Estimated by a model fitted to DFT

| Compound | Method | Remark | Result |
|---|---|---|---|
| Ba(110)/PdCoO2(01−12) stack | estimated r²SCAN+rVV10 | this method has passed no lab check, and failed one on pairs that react | interface separation energy 2.21 J/m2 |
| tetragonal Y2BiO2(001)/cubic ErAs(100) interface | estimated r²SCAN+rVV10 | - | work of separation per unit area 1.75 J/m2 |
| R-3m GaGeTe(0001) on I4/mmm Ba3In2O6(001) | estimated r²SCAN+rVV10 | - | work of separation per unit area 0.28 J/m2 |
| Al(111)/PbF2(111) stack | estimated r²SCAN+rVV10 | this method failed a lab check: a work of adhesion's change between two substrates | interface separation energy 0.92 J/m2 |
| Pt(001) on Mo2C(110) (ζ-Fe2N structure) | estimated r²SCAN+rVV10 | this method has passed no lab check, and failed one on pairs that react | interface separation energy 4.69 J/m2 |
| cubic CoCr2O4(100)/hexagonal InN(11-20) interface | estimated r²SCAN+rVV10 | - | work of separation per unit area 2.89 J/m2 |
| Pm-3m LuMg(100) on Im-3m Fe(100) | estimated r²SCAN+rVV10 | - | work of separation per unit area 3.29 J/m2 |
| hexagonal LaZn5(10-10)/cubic ZrRu(100) interface | estimated r²SCAN+rVV10 | - | work of separation per unit area 3.93 J/m2 |
| trigonal CaMg2N2(0001)/tetragonal PtS(100) interface | estimated r²SCAN+rVV10 | - | work of separation per unit area 2.17 J/m2 |
| cubic Fe(100)/cubic Th(100) interface | estimated r²SCAN+rVV10 | - | work of separation per unit area 3.55 J/m2 |
| P21/m ZrTe3(001) on R-3m RbErS2(10-14) | estimated r²SCAN+rVV10 | this method failed a lab check: work of separation | work of separation per unit area 0.37 J/m2 |
| La(001)/MgB2(10−11) stack | estimated r²SCAN+rVV10 | this method has passed no lab check, and failed one on pairs that react | interface separation energy 2.34 J/m2 |
| tetragonal SrTiN2(001)/cubic SrS(100) interface | estimated r²SCAN+rVV10 | - | work of separation per unit area 0.49 J/m2 |
| tetragonal TaRu(110)/orthorhombic Y3Ge5(010) interface | estimated r²SCAN+rVV10 | - | work of separation per unit area 3.03 J/m2 |
| cubic NdPdBi(110)/rhombohedral NaHoS2(10-14) interface | estimated r²SCAN+rVV10 | - | work of separation per unit area 0.89 J/m2 |
| cubic HfC(100)/cubic V3Ge(110) interface | estimated r²SCAN+rVV10 | - | work of separation per unit area 3.59 J/m2 |